# A fitted model's guesses for real and hypothetical materials

We ran ML-HSE on amorphous Al₁₈.₈Te₁₆.₂La₁.₈O₆₃.₂ (remark: a learned potential made the glass) and found that its estimated band gap (tail states included) is 4.01 eV.
When amorphous Si₂₇.₉La₅.₈Ti₁.₄Y₁.₁O₅₃.₆N₁₀.₂ is calculated with ML-r²SCAN (remark: a learned potential made the glass), the estimated band gap (tail states included) is 2.94 eV.